Estimated by a model fitted to DFT

4H-SiC (P63mc), 1NN complex of the O-on-C substitution with the Ca-on-C substitution; surrogate HSE06 (remark: shallow levels aren't counted); energy of the +1/0 transition above the valence band top 1.39 eV
monoclinic HfO2 (P21/c), vacancy of Hf next to interstitial vanadium (V, which isn't a vacancy); ML-predicted HSE (remark: shallow levels aren't counted); (3+/2+) charge transition level above the VBM 0.5 eV
ZrO2 (P21/c), interstitial Zn atoms carrying total charge +2, monoclinic; ML-predicted HSE06; energy barrier for diffusion (excluding formation) 2.18 eV
α-Al2O3, complex of substitutional Na on the Al sublattice and a Co interstitial; estimated HSE06; defect-pair binding energy for Na_Al(0) + Co_i(+3) → Na_Al–Co_i(+3) 1.29 eV